ML estimates for materials that may not exist (not first-principles results):

| formula | method | remark | formation energy E_f [eV atom⁻¹] |
|---|---|---|---|
| amorphous W–B–Al–O–N (21.2 at.% W, 6 at.% B, 1.4 at.% Al, 65 at.% O and 6.4 at.% N) | ML-r²SCAN+rVV10 | a learned potential made the glass | -2.2 |
| amorphous GeAsTe (atomic ratio Ge:As:Te = 31:18:51) | ML-r²SCAN+rVV10 | a learned potential made the glass | 0.1 |
| amorphous Al56Si44 oxynitride with 20% N | ML-r²SCAN+rVV10 | a learned potential made the glass | -2.7 |
| amorphous Ge14.1Zn8.7Zr7.2Sn6.2O63.8 | ML-r²SCAN+rVV10 | a learned potential made the glass | -2.1 |
| amorphous Al37.1Ca3.7O59.3 | ML-r²SCAN+rVV10 | a learned potential made the glass | -3.2 |
| amorphous Te20As8Se72 | ML-r²SCAN+rVV10 | a learned potential made the glass | 0.1 |
| amorphous Ta24.4Mg3.4Y3.1O69.1 | ML-r²SCAN+rVV10 | a learned potential made the glass | -3.1 |
| amorphous Sn62Zn21In17 oxide | ML-r²SCAN+rVV10 | a learned potential made the glass | -1.7 |
| amorphous SbPTe (atomic ratio Sb:P:Te = 29:8:63) | ML-r²SCAN+rVV10 | a learned potential made the glass | 0.0 |
| amorphous TaAlB (atomic ratio Ta:Al:B = 57:18:25) | ML-r2SCAN | a learned potential made the glass | -0.2 |
| amorphous Si42Ge14Te24Sn20 | ML-r²SCAN+rVV10 | a learned potential made the glass | 0.1 |
| amorphous B71Te29 oxynitride with 24% N | ML-r²SCAN+rVV10 | a learned potential made the glass | -1.7 |